Surrogate-model predictions (not first-principles results):

With ML-r2SCAN+rVV10, we obtain for HoScSiTe5 (110) (space group Pm, #6) (remark: 4f levels left out) an ionization potential of 5.2 eV.
Calculations on K10HfTl4I4O7 (100) (space group P42/n, #86) with ML-r2SCAN+rVV10 yield an ionization potential of 4.0 eV.